| formula | symmetry | case | theory | remark | result |
|---|---|---|---|---|---|
| Zr6Sc3V4Ga2Rh6 | Cmm2 | - | ML-DFT-r2SCAN | - | bulk modulus B 140 GPa |
| RbYSe2 | R-3m | (10-11) surface plane, from the bulk band edges | ML-DFT-HSE06 | - | valence band maximum below the vacuum level 4.65 eV |
| GaN with an a-Pr0.6Si0.4O1.7 overlayer | - | - | ML-r2SCAN with hybrid band edges | a learned potential made the glass; this method failed a lab check; 4f levels left out | electron barrier height 2.43 eV |
| monolayer ZrS2 on Rh(111) | - | - | ML-r2SCAN+rVV10 | - | unrelaxed separation energy per unit area 1.92 J/m2 |
| ordered AgAlTe1.5Se0.5 | C2 | - | ML-DFT-HSE06 | - | electronic contribution to the dielectric constant 6.89 |
| Zn5Ga5Sb2As3S5 | R3m | - | ML-HSE06 with spin-orbit coupling where it matters, averaged at 300 K, over all directions | - | ⟨m_h*⟩ (HSE06) 0.274 m_0 |
| AgTe2O4 | C2/m | - | ML-r2SCAN+rVV10 | - | bulk modulus B 42.8 GPa |
| MgSe | Fm-3m | Se hopping between interstitial positions, path: the easiest | ML-HSE06 on a learned potential's paths | - | migration barrier E_m 0.19 eV |